Surrogate-model predictions

[ML-predicted r2SCAN+rVV10] Fm-3m LiI(111) on R-3m BaTiF6(11-20): work of separation = 0.39 J/m²
[ML-predicted r2SCAN+rVV10] Pnma Nb2C(100) on Fm-3m SrO(100) (remark: this method failed a lab check: work of separation): work of separation = 1.28 J/m²
[ML-predicted r2SCAN+rVV10] Lu₂Sn₂O₇(110) on a LaOF(100) substrate: work of separation = 1.26 J/m²
[ML-predicted r2SCAN+rVV10] NiAl(110) on a NbGe₂(10-10) substrate: work of separation = 2.5 J/m²
[ML-predicted r2SCAN+rVV10] Cu₁₅Si₄(100) on a Tl₂PtCl₆(100) substrate (remark: this method failed a lab check: work of separation): work of separation = 0.64 J/m²
[ML-predicted r2SCAN+rVV10] Li(110) on a ferroelectric orthorhombic ZrO₂(110) substrate (remark: this method failed a lab check: work of separation): work of separation = 1.69 J/m²
[ML-predicted r2SCAN+rVV10] LuRh₂(100) on an YZn(110) substrate: work of separation = 3.62 J/m²
[ML-predicted r2SCAN+rVV10] V₂AlC(0001) on a TmAu(111) substrate: work of separation = 3.26 J/m²
[ML-predicted r2SCAN+rVV10] cubic NbN(100) on a ZnAl₂S₄(100) substrate (remark: this method failed a lab check: work of separation): work of separation = 0.96 J/m²
[ML-predicted r2SCAN+rVV10] Pm-3m TmMg(100) on P63/mmc Mg(0001): work of separation = 1.71 J/m²
[ML-predicted r2SCAN+rVV10] Ni₃Si(111) on a SmRh(110) substrate: work of separation = 3.21 J/m²
[ML-predicted r2SCAN+rVV10] NaScO₂(10-14) on a GaP(110) substrate: work of separation = 0.46 J/m²
[ML-predicted r2SCAN+rVV10] I-42d CuGaSe2(110) on Pnma CaTiO3(100): work of separation = 1.01 J/m²
[ML-predicted r2SCAN+rVV10] Pmmn Cu3Al(100) on P-3m1 Co2AlSi2(11-20): work of separation = 3.01 J/m²
[ML-predicted r2SCAN+rVV10] K(110) on a Cu₃Au(100) substrate: work of separation = 1.18 J/m²
[ML-predicted r2SCAN+rVV10] CoSn₂(110) on an YP(100) substrate: work of separation = 1.1 J/m²